Rough figures, taken from calculations and perturbed at random.

Going by approximate r2SCAN meta-GGA, the Gibbs free energy of grain boundary segregation for platinum containing dissolved gallium at 800 kelvin should be -0.35 eV.
We report the approximate r2SCAN meta-GGA Gibbs free energy of grain boundary segregation for S in an hcp Co matrix (T = 700 K) as about 0.0 eV.
The approximate r2SCAN meta-GGA functional places the Gibbs free energy of grain boundary segregation for rhodium containing dissolved nitrogen at 650 kelvin at about -1.33 eV.
If you need the Gibbs free energy of grain boundary segregation for K in Co at 400 K, approximate r2SCAN meta-GGA gives about -2.78 eV.
For aluminum containing dissolved gallium at 450 kelvin, we find the approximate r2SCAN meta-GGA Gibbs free energy of grain boundary segregation to be about -0.10 eV.
As for iridium containing dissolved zirconium at 750 kelvin, the Gibbs free energy of grain boundary segregation with approximate r2SCAN meta-GGA comes out at -0.8 eV.
The approximate r2SCAN meta-GGA prediction for the Gibbs free energy of grain boundary segregation of silver containing dissolved gallium at 900 kelvin is about -0.15 eV.
The Gibbs free energy of grain boundary segregation for nickel containing dissolved manganese at 750 kelvin, according to approximate r2SCAN meta-GGA, is about -0.1 eV.
Approximate r2SCAN meta-GGA predicts the Gibbs free energy of grain boundary segregation for cobalt containing dissolved nitrogen at 750 kelvin to be about -0.72 eV.
According to approximate r2SCAN meta-GGA, the Gibbs free energy of grain boundary segregation for platinum containing dissolved iron at 650 kelvin equals about 0.0 eV.
Within the approximate r2SCAN meta-GGA approximation, the Gibbs free energy of grain boundary segregation for Hf in Ag at 800 K takes the value 0.10 eV.
For a system consisting of copper containing dissolved silicon at 800 kelvin, the approximate r2SCAN meta-GGA Gibbs free energy of grain boundary segregation is -0.55 eV.
Note that the approximate r2SCAN meta-GGA Gibbs free energy of grain boundary segregation for W in Co at 800 K is -0.3 eV.
